Properties predicted by machine learning for real and hypothetical materials:

ML-r2SCAN meta-GGA run on monoclinic Cs2CuAs4O12 [Cc, monoclinic] finished: formation energy per atom = -1.4 eV atom⁻¹
ML-r2SCAN meta-GGA run on cubic MoRh6In [Fm-3m, cubic] finished: K_0 = 252 GPa
ML-r2SCAN+rVV10 run on 4H SiC(0001)A with a tetragonal CdSnP2(101) overlayer (remark: this method failed a lab check) finished: ideal work of separation = 2.8 J m⁻²
ML-HSE06 + spin-orbit coupling run on In0.9375Ga0.0625As/Al0.6875Ga0.3125Sb on GaSb(110) (remark: this method failed a lab check) finished: CBO (second layer − the first layer) = 1.4 eV